Output of a DFT surrogate for real and hypothetical materials (not simulated directly):

A neutral scandium vacancy defect in Sc9Hf2Zr in No. 123 (Sc-rich) was studied in ML-DFT-r2SCAN, where its formation energy equals 1.58 eV.
Within ML-DFT-r2SCAN, PbHf2O5 in P-62m is found to have a mean lattice thermal conductivity with one isotope of each element at 300 K by the Boltzmann equation in r2SCAN of 2.04 W/(m K).
LiPoO2Br in No. 11 was studied in ML-DFT-r2SCAN (remark: without LO-TO splitting), where its highest zone-center phonon frequency equals 643 cm-1.
Within ML-DFT-r2SCAN, Ba2Ge6GaSi2 in No. 166 is found to have a formation energy of -0.32 eV/atom.
SrAl6Se4 in P-6m2 was studied in ML-DFT-r2SCAN, where its phonon-limited resistivity at 300 K equals 53 μΩ cm.
Within ML-r2SCAN+rVV10, (P2O5)0.312(TiO2)0.438(Al2O3)0.172(La2O3)0.078 glass (remark: a learned potential made the glass) is found to have a density of 3.33 g/cm³.
Within ML-r2SCAN+rVV10, YTl in No. 221 is found to have a formation energy of -0.49 eV/atom.
O vacancy in SrBiSbO6 in P-31c (in the growth that favours it most) was studied in ML-r2SCAN with HSE06 band edges (remark: further charges may be stable), where its formation energy with Fermi level in mid gap equals 1.34 eV.
amorphous Si75H25 at 1.718 g/cm³ was studied in ML-r2SCAN+rVV10 (remark: a learned potential made the glass), where its formation energy equals 0.26 eV/atom.
Ba2CuGeSi2 in Fmmm was studied in ML-DFT-r2SCAN, where its bulk modulus equals 57 GPa.
Within ML-DFT-r2SCAN, Mg dissolved in Ta at 600 K is found to have a free energy of segregation to grain boundaries of -0.64 eV.
The (100) facet of MnZrS4 in No. 10 was studied in ML-r2SCAN+rVV10, where its surface energy equals 0.20 J/m2.
Within ML-r2SCAN+rVV10 with HSE06 band edges, substitutional bismuth on the lead site in lead telluride in No. 225 (remark: further charges may be stable) is found to have a transition level above valence band (+1/0) of 1.10 eV.
Within ML-DFT-r2SCAN, Ga3Si2Ge2Sb3 in No. 11 is found to have a mean linear thermal expansion at 300 K of 6.4 ppm/K.
melt-quenched amorphous ZnO/Ta$_2$O$_5$-doped TiO$_2$ (12.3 mol% ZnO and 11.7 mol% Ta$_2$O$_5$) was studied in ML-r2SCAN+rVV10 (remark: a learned potential made the glass), where its density equals 5.17 g/cm³.
Sr2PdAmO6 in No. 14 was studied in ML-DFT-r2SCAN, where its mean linear thermal expansion at 300 K equals 8.9 ppm/K.